| Crystal | Space group | Functional | Remark | Logarithmic volume derivative of the magnetic moment |
|---|---|---|---|---|
| Ba2MnGeSe5 | Cmc2_1 | ML-r2SCAN+rVV10 | - | 0.08 |
| Sr7Al2Zn2Ga2Ir | R-3m | ML-r2SCAN meta-GGA | - | 0.44 |
| LiCrPO4 | P21/m | ML-r2SCAN+U | - | 0.10 |
| Mn2RuBe | P4/mmm | ML-r2SCAN meta-GGA | - | 0.88 |
| RbSrCoF6 | P2_1/c | ML-r2SCAN+U | - | 0.00 |
| EuGeS3 | Pnma | ML-r2SCAN+U | - | 0.00 |
| Cs2K5Rb3Mo5S20 | Pm | ML-r2SCAN+rVV10 | - | 0.17 |
| Mn10Nb8AlP | P4/mmm | ML-r2SCAN meta-GGA | - | 1.78 |
| Mg6NiCoO8 | Pmmm | ML-r2SCAN+U | - | 0.06 |
| Co3Ga | Fm-3m | ML-r2SCAN meta-GGA | - | 0.60 |
| Ho2CoGe2 | C2/m | ML-r2SCAN meta-GGA | 4f moments left out | 1.82 |
| VWCr2 | Fm-3m | ML-r2SCAN meta-GGA | - | 6.80 |
| Pt2Co2Zn | Immm | ML-r2SCAN meta-GGA | - | 0.43 |
| VMnGeC | P-3m1 | ML-r2SCAN meta-GGA | - | 1.26 |
| Cr2RhB2 | Immm | ML-r2SCAN meta-GGA | - | 1.71 |
| Y3FeRh8 | R-3m | ML-r2SCAN meta-GGA | - | 0.78 |
| NiRh4Ge2 | R-3m | ML-r2SCAN meta-GGA | - | 1.29 |
| Mg7Co5Pd43Rh7 | R3 | ML-r2SCAN meta-GGA | - | 0.40 |
| Mo3(P2O7)2 | P1 | ML-r2SCAN+U | - | 0.10 |
| Zr5VSn6 | Immm | ML-r2SCAN meta-GGA | - | 1.78 |
| EuBa6 | P63/mmc | ML-r2SCAN meta-GGA | - | 0.04 |
| CuFe(BO3)2 | R-3 | ML-r2SCAN+U | - | 0.19 |
| ZrV4Pt5 | Pmma | ML-r2SCAN meta-GGA | - | 2.90 |
| Y3MnIn3Co4Cu3 | Pmmn | ML-r2SCAN meta-GGA | - | 0.75 |